K3AlC12O12F18 (space group P-3, no. 147) by ML-r2SCAN shifted to the HSE06 gap -> estimated absorption threshold measured from the band-gap energy 0.06 eV
Li3AlSiO5 (space group Pna21, no. 33) by ML-DFT (r2SCAN) -> Young's modulus 144 GPa
LaRuN (space group P42/mmc, no. 131) by ML-DFT (r2SCAN) -> interband contribution to ε2 at 2 eV 14
USnNb2O10 (space group P-1) by ML-DFT (r2SCAN) -> F_vib(200 K) 56 meV/atom
BaIn2Al (space group Amm2) by ML-DFT (r2SCAN) -> product of electrical resistivity ρ and carrier mean free path λ 26 ×10⁻¹⁶ Ω m²
Al3Te2AsS (space group I222, no. 23), for T = 300 K by ML-r2SCAN+rVV10 -> 4ph percentage of the scattering rate of heat-carrying modes 10
RbI (space group Pm-3m, no. 221), for T = 300 K by ML-r2SCAN+rVV10 -> polycrystalline lattice thermal conductivity (100 nm grain size) 0.8 W m-1 K-1
a-ZnWSnOx (Zn:W:Sn = 50:47:3) by ML-r2SCAN+rVV10 (remark: a learned potential made the glass) -> average cation CN 4.8
KNaAgPS4 (space group I-4, no. 82) by ML-r2SCAN+rVV10 -> effective hole mass for density of states calculations 1.6 m_e
Pm-3m CoAl (110)/Pm-3m KMgF3 (100) contact by ML-r2SCAN+rVV10 with HSE06 band edges (remark: this method failed a lab check) -> Schottky barrier height for holes 5.5 eV
Zn(NH3)TiO3 (space group Pna21, no. 33) by ML-r2SCAN+rVV10 and r2SCAN -> hydrostatic d coefficient magnitude 8.7 pC/N
LuBi3O6 (0001) (space group R-3, no. 148) by ML-DFT (r2SCAN) -> average surface stress (fxx + fyy)/2 (positive in tension) 0.5 N/m
amorphous Al48Si36Ta16 oxide by ML-r2SCAN+rVV10 (remark: a learned potential made the glass) -> average cation CN 4.4
Co3Ir4Sb (space group P4/mmm, no. 123) by ML-DFT (r2SCAN) -> min(E_non-FM) − EFM -5 meV per magnetic atom
Ba3MgRh2O9 (space group P63/mmc, no. 194) by ML-DFT (r2SCAN) -> elastic stiffness C33 219 GPa
Cs3SiF7 (space group P4/mbm, no. 127) by ML-DFT (r2SCAN) -> integrated IR intensity (strongest peak) 1155 km/mol
Ni3SbO8 (space group P63mc, no. 186) by ML-r2SCAN+U -> ρ_calc 5.6 g/cm3
Rh2NiZn4 (space group I4/mmm) by ML-DFT (r2SCAN) -> interband contribution to ε2 at 0.5 eV 33
LaSmBr3N3O18 (space group R3, no. 146) by ML-r2SCAN+rVV10 (remark: 4f levels left out) -> band gap pressure coefficient 19 meV/GPa
Bi2Ti3O9 (space group P63/m, no. 176), for T = 300 K by ML-DFT (r2SCAN) -> polycrystalline lattice thermal conductivity (100 nm grain size) 1.4 W m-1 K-1
YSc12As4S3 (space group C222, no. 21) by ML-DFT (r2SCAN) -> interband contribution to ε2 at 0.75 eV 32
TbCo2Ni3 (space group Cmmm) by ML-DFT (r2SCAN) -> hydrostatic bulk modulus 158 GPa
LaBiIn2Se4 (space group P2/m) by ML-r2SCAN and r2SCAN+rVV10 -> optical birefringence 0.40
Sc3Fe5Co7Pd5 (space group P-43m) by ML-DFT (r2SCAN) -> saturation magnetisation μ_0M_s 1.13 T